In place of calculations or measurements, all entries below give a machine-learned model's estimate of what the named method would yield. Some random noise has been added.

Entry for a pair of adjacent defects in AlAs comprising the B_Al substitutional defect and Li at a site normally held by Al: estimated HSE06 pair binding energy (energy of the isolated neutral defects minus that of the neutral pair) = -0.26 eV.
Based on estimated HSE06, the pair stabilization energy (energy saved by combining two neutral defects into a neutral complex) for an extra Mo atom between lattice sites immediately neighbouring the Au_i defect in CdTe is estimated at about 1.4 eV.
For reference, the estimated HSE06 complex binding energy (sum of the two neutral formation energies minus that of the neutral pair) for a complex of a single Mo interstitial and the Cu_Ga substitutional defect at nearest-neighbour separation in zinc-blende GaSb is 1.8 eV.
[estimated HSE06] The pairwise binding energy for the V_O defect as a nearest neighbour of one Pd atom in place of a host Zr atom in HfZrO4 (Pc) (remark: all defects neutral) is about 4.6 eV.
In this work, the pair stabilization energy (energy saved by combining two neutral defects into a neutral complex) for one C atom in an interstitial position and interstitial Ti on neighbouring sites in 3C-SiC at the estimated HSE06 level is about 1.82 eV.
For Mn substituting for Mg with one Ti atom in an interstitial position as its nearest neighbour in rock-salt MgO, estimated HSE06 gives the pair stabilization energy (energy saved by combining two neutral defects into a neutral complex) as 5.9 eV.
As for the nearest-neighbour configuration of Bi on the O sublattice and Na occupying one Hf site in HfO2 (P21/c), the binding energy (cost of moving the two defects far apart, all species neutral) with estimated HSE06 comes out at about 6.11 eV.
